# Surrogate-model predictions for materials that may not exist (not first-principles results)

BiOCl (001) (P4/nmm)/CaAl4O7 (110) (C2/c) interface by ML-r2SCAN+rVV10 => interface dipole -0.25 eV
KZnF3 (100) (Pm-3m)/Pb2ZrTiO6 (110) (I4mm) [perovskite (100)] interface by ML-r2SCAN+rVV10 => interface dipole 0.32 eV
Sb2Se3 (100) (Pnma)/NaCl (110) (Fm-3m) interface, fit 2 by ML-r2SCAN+rVV10 => interface dipole 0.07 eV
Mg2Ge (110) (Fm-3m)/ZnS (110) (F-43m) interface by ML-r2SCAN+rVV10 => interface dipole -0.64 eV